Output of a DFT surrogate for materials that may not exist (not simulated directly):

Ir (111) [Fm-3m]/PdAs2 (100) [Pa-3] junction / ML-r2SCAN+rVV10 / contact potential: 0.54 eV
TiGe2 (111) [Fddd]/WN (10-10) [P-6m2] junction / ML-r2SCAN+rVV10 / contact potential: -0.57 eV
Li (110) [Im-3m]/Cu (111) [Fm-3m] junction, lattice match 3 / ML-r2SCAN+rVV10 / contact potential: -1.67 eV
P-6m2 WC(10-10) on R-3m PdCoO2(01-15) / ML-r2SCAN+rVV10 / contact potential: 0.75 eV